Estimated by a model fitted to DFT

We ran estimated r2SCAN+rVV10 on P63/mmc BaAgSb(0001) on R-3c AlF3(0001) and found that its work of separation is 0.97 J/m².
We ran estimated r2SCAN+rVV10 on P-6m2 NbN(10-12) on I41/amd Sn(100) and found that its work of separation is 2.86 J/m².
When the Sr3V2O8(01-12) [R-3m]/LaAlO3(10-14) [R-3c] interface is calculated with estimated r2SCAN+rVV10, the work of separation is 1.2 J/m².
We ran estimated r2SCAN+rVV10 on the Ir2P(100) [Fm-3m]/KDyS2(10-11) [R-3m] interface (remark: this method failed a lab check: work of separation) and found that its work of separation is 1.4 J/m².